As2Te3 (Pnn2), As on Te's site by ML-DD-RSH-CAM (remark: further charges may be stable) -> transition level above valence band (+1/0) 0.2 eV
CuMnVO4 (Cmcm, No. 63) by ML-r2SCAN+U (remark: without LO-TO splitting) -> top optical phonon 841 cm⁻¹
CoScO3 (P21/m, No. 11) by ML-r²SCAN -> bulk modulus 176 GPa
SiGe(100) with a NbPd3 overlayer by ML-r²SCAN -> interface energy 0.0 J/m²
CuSe2O5 (copper diselenite) (P21/c, No. 14), (010) slab by ML-r²SCAN -> ionization potential 6.8 eV
Ba(AsF6)2 (barium hexafluoroarsenate) (P-1, No. 2) by ML-r2SCAN+rVV10 -> bulk modulus 27 GPa
Hf2Pd on 4H-SiC(0001) by ML-r²SCAN -> interface energy 1.2 J/m²
La3Ti2N6 (R3, No. 146) by ML-r²SCAN -> resistivity at 300 K 140 μΩ cm
Cs2NdDySe2S2 (Pm, No. 6) by ML-r2SCAN+rVV10 -> hole mass 0.8 m_e
β-(InxGa1−x)2O3 (x = 0.125)/β-AlxIn1−xGaO3 (x = 0.5), pseudomorphic on β-Ga2O3(−201) by an ML model of a dielectric-dependent hybrid+SOC (remark: this method failed a lab check) -> electron barrier from the first layer into the second 0.1 eV
Ti(0001) coating on cubic perovskite-structured KTaO3(110) by ML-r2SCAN+rVV10 with HSE06 band edges -> electron barrier -0.4 eV
PbHfO3/BaTixGe1−xO3 (x = 0.25), pseudomorphic on SrTiO3(001) by an ML model of a dielectric-dependent hybrid+SOC (remark: this method failed a lab check) -> electron barrier from the first layer into the second -0.5 eV
a-Al0.58Zr0.21Y0.15Mg0.06O0.691N0.589 by ML-r2SCAN+rVV10 (remark: a learned potential made the glass) -> Young's modulus 152 GPa
Hf4NbC4 (I4/m), (001) surface by an ML model of the study of adsorption in HSE06 (starting from r2SCAN's structures) -> adsorption energy of CO by HSE06 -3.2 eV
Cs2Li2SiNi5 (P-3m1) by ML-GGA-PBEsol -> energy of formation 0.0 eV per atom
RuAl(110) coating on TiO2-terminated cubic perovskite-structured SrTiO3(001) by ML-r2SCAN+rVV10 with HSE06 band edges -> electron barrier 0.3 eV